About these data: all values are estimated by a machine-learned model of the named method and are neither calculated nor measured. Some random noise has been added.

Entry for the Ag(111)/B-terminated TaB$_2$(0001) (aluminium diboride structure) interface after the addition of 2/3 ML of oxygen (remark: not checked against measurements): estimated DFT (r2SCAN) work of separation (relaxed separated slabs minus the joined interface, per unit area, with the impurity on its preferred side) = about 0.8 J/m².
According to estimated hybrid DFT (HSE06), the E_bind (neutral defects, energy released on pairing) for the Cd-Hf pair (Cd_{Ge}–Hf_{i}) in diamond-cubic Ge (#227) equals 1.8 eV.
With the estimated r2SCAN+rVV10 functional, the work of separation after relaxation for In(101) deposited over 2.4 atoms/nm² of carbon on TaN(10-10) (tungsten carbide structure) (remark: this method has passed no lab check, and failed one on pairs that react) works out to 1.5 J/m².
[estimated hybrid DFT (HSE06)] The binding energy (positive if they attract) (between neutral defects) for an aluminum-for-silicon substitution complexed with lithium in an interstitial position (Al$_{\mathrm{Si}}$–Li$_{\mathrm{i}}$) in zinc blende GeSi (atomically ordered alloy) is 1.2 eV.
With estimated hybrid DFT (HSE06), the cumulative binding energy for a complex of one vacancy and one Bi and three Ga on adjoining lattice sites in α-Ge (remark: all defects neutral) is 3.40 eV.
The short answer is that the estimated DFT (r2SCAN) segregation energy (final minus initial energy as the dopant leaves the semiconductor interior for the best interface site) for an interstitial copper atom at the buried interface of Ru$_2$Si-covered Ge(111) (remark: an idealized interface) is -1.61 eV.
Checked the estimated hybrid DFT (HSE06) binding energy (positive if they attract) (between neutral defects) for the Sb–F complex (SbSe–FSe) in 2H-tungsten diselenide and got about 1.0 eV.
For a system consisting of the niobium interstitial at the interface that Ge(100) forms with a-La$_{0.6}$Al$_{0.4}$O$_{1.5}$ (remark: an idealized interface; a learned potential made the glass), the estimated DFT (r2SCAN) solute segregation energy (energy with the dopant at its preferred interface site less that with it in the semiconductor) is -4.8 eV.
Modelling ruthenium at an interstitial site bound to the dopant-decorated vacancy In2V in diamond cubic silicon (Fd-3m, cubic) with estimated hybrid DFT (HSE06), one finds that the interstitial detachment energy (cost of moving the added interstitial far from the cluster, all species neutral) is about 1.91 eV.
Estimated hybrid DFT (HSE06) binding energy (positive if they attract) (between neutral defects) for a vacancy on the oxygen sublattice paired with the vanadium interstitial in cubic Y2O3 (Ia-3): 1.80 eV.
Property: binding energy (positive if they attract) (between neutral defects); system: a vacancy–Co defect pair (VF–CoCa) in cubic CaF2 (calcium fluoride) (Fm-3m, cubic); estimated hybrid DFT (HSE06) value: about 0.6 eV.
